A fitted model's guesses for possibly hypothetical materials (not calculations)

[ML-r2SCAN+rVV10 with HSE06 band edges] In(001)/single-layer MoSSe (Se side down) junction (remark: this method failed a lab check): Φ_Bn = 0.67 eV
[ML-r²SCAN] Mg2V3O4 (C2/m): intrinsic resistivity at 300 K = 54 uOhm cm